Estimates for ideal, clean interfaces

We ran estimated r2SCAN+rVV10 on the NaTaO$_{3}$(001) (orthorhombic perovskite structure)–Pd(001) interface (remark: this method failed a lab check: a work of adhesion's change between two substrates) and found that its interfacial work of separation is 1.1 J m⁻².